Surrogate-model predictions

bixbyite In2O3 (Ia-3), nearest-neighbour configuration of a single Be atom replacing In and one Be atom in place of a host In atom | estimated HSE06 (remark: shallow levels aren't counted) | -1/-2 thermodynamic level (from VBM): 1.81 eV
β-Ga2O3, Ga vacancy in the first coordination shell of substitutional C on the O site | ML-estimated HSE06 (remark: shallow levels aren't counted) | position of the -1/-3 level above the VBM: 4.07 eV
wurtzite GaN (P63mc), vacancy of N next to interstitial Be | estimated HSE06 (remark: shallow levels aren't counted) | (+3/+1) level measured from the valence band maximum: 1.56 eV
zircon-type ZrSiO4, substitutional Mg on the Zr sublattice paired with Sb at a Si site | surrogate HSE06 (remark: shallow levels aren't counted) | E(+1/-1) − E_VBM: 0.73 eV
tungstenite (WS2) (P63/mmc), first-neighbour pair formed by the Cl_i defect and one Al atom in place of a host W atom | estimated HSE06 (remark: shallow levels aren't counted) | transition level above valence band (0/-1): 0.1 eV
α-Al2O3, Be_Al-I_O complex | ML-estimated HSE06 (remark: shallow levels aren't counted) | transition level above valence band (0/-2): 7.77 eV
cubic Y2O3 (Ia-3), Ge on Y's site next to Sn on Y's site | ML-predicted HSE06 (remark: shallow levels aren't counted) | position of the -3/-4 level above the VBM: 5.47 eV
wurtzite AlN (P63mc), Be_Al-Cl_N pair | ML-HSE06 (remark: shallow levels aren't counted) | ε(+1/-1) referenced to the valence band edge: 5.32 eV
α-quartz SiO2, Li_Si substitution beside a Ba_Si substitution | surrogate HSE06 (remark: shallow levels aren't counted) | energy of the -2/-3 transition above the valence band top: 4.77 eV
CaF2 (Fm-3m), substitutional Si on the F site as a nearest neighbour of Na occupying one Ca site | ML-HSE06 (remark: shallow levels aren't counted) | ε(0/-1) above the valence band maximum: 5.37 eV
HfZrO4 (Pc), complex of carbon replacing a hafnium atom and indium at a zirconium site, an ordered alloy | estimated HSE06 (remark: shallow levels aren't counted) | location of ε(+1/0) above the valence band edge: 0.9 eV
m-HfO2, Be_Hf-Li_i pair | ML-predicted HSE06 (remark: shallow levels aren't counted) | transition level above valence band (+1/-1): 1.14 eV
rutile GeO2, Li_Ge-Ti_Ge complex | surrogate HSE06 (remark: shallow levels aren't counted) | transition level above valence band (0/-1): 0.89 eV
silicon, I on Si's site next to interstitial F | estimated HSE06 (remark: shallow levels aren't counted) | +2/+1 charge-state transition energy above the VBM: 0.6 eV
InGaZnO4 (P2/m), P_O-P_Zn pair, an ordered alloy | ML-HSE06 (remark: shallow levels aren't counted) | transition level above valence band (+2/0): 2.79 eV
wurtzite ZnO, complex of Ag substituting for Zn and Lu on the Zn site | surrogate HSE06 (remark: shallow levels aren't counted) | +1/0 ionization level above the VBM: 0.73 eV
fluorite CeO2, C on Ce's site next to interstitial Cr | ML-HSE06 (remark: shallow levels aren't counted) | ε(+2/+1) − E_V: 2.44 eV
bulk 2H-WSe2, 1NN complex of Ge substituting for W with Ti on the W sublattice | ML-estimated HSE06 (remark: shallow levels aren't counted) | transition level for -2/-3 relative to the VBM: 1.28 eV
zinc-blende GaAs, nearest-neighbour pair of substitutional Se on the As site and the K-on-Ga substitution | surrogate HSE06 (remark: shallow levels aren't counted) | +1/0 charge-state transition energy above the VBM: 0.17 eV
cubic BN, Ba_B-Hf_B pair | ML-estimated HSE06 (remark: shallow levels aren't counted) | ε(-1/-2) − E_V: 5.65 eV
rutile TiO2, Mo on the Ti sublattice as a nearest neighbour of Cu at a site normally held by Ti | surrogate HSE06 (remark: shallow levels aren't counted) | transition level above valence band (0/-1): 1.68 eV
4H-SiC, F at a Si site next to Si at a C site | estimated HSE06 (remark: shallow levels aren't counted) | ε(0/-1) − E_V: 2.15 eV
MgO (Fm-3m), complex of C on the O site and a N atom occupying an O site | ML-HSE06 (remark: shallow levels aren't counted) | ε(+5/+3) − E_V: 1.01 eV
zircon-type HfSiO4, Be on Si's site next to Lu on Hf's site | ML-HSE06 (remark: shallow levels aren't counted) | transition level above valence band (-2/-3): 2.23 eV
α-SnO (P4/nmm), complex of a single Co interstitial and Te occupying one O site at nearest-neighbour separation | ML-estimated HSE06 (remark: shallow levels aren't counted) | ε(+2/+1) above the valence band maximum: 0.37 eV
In0.5Ga0.5As, with In and Ga in alternate (001) planes (the real alloy is mostly random), Zr at a Ga site beside P at an In site | ML-estimated HSE06 (remark: shallow levels aren't counted) | +3/+2 charge-state transition energy above the VBM: 0.16 eV
bixbyite Sc2O3, Ca on Sc's site next to interstitial Ni | ML-HSE06 (remark: shallow levels aren't counted) | +2/+1 level, VBM-referenced: 1.12 eV
cubic diamond (C), complex of In on the C site and Se in place of one C atom | ML-predicted HSE06 (remark: shallow levels aren't counted) | transition level above valence band (+1/0): 3.98 eV
baddeleyite (zirconia), vanadium interstitial next to the oxygen self-interstitial | surrogate HSE06 (remark: shallow levels aren't counted) | transition level above valence band (+1/0): 2.94 eV
zinc-blende GaP, substitutional Si on the P site directly beside the Mn_Ga substitutional defect | estimated HSE06 (remark: shallow levels aren't counted) | ε(-1/-2) − E_V: 1.34 eV
β-Si3N4, nearest-neighbor pair of a vacancy on the N site and a N vacancy | ML-predicted HSE06 (remark: shallow levels aren't counted) | transition level above valence band (+4/+2): 0.15 eV
rutile SnO2 (P42/mnm), complex of an aluminum atom occupying a tin site and cadmium substituting for tin | estimated HSE06 (remark: shallow levels aren't counted) | (-1/-2) level measured from the valence band maximum: 1.52 eV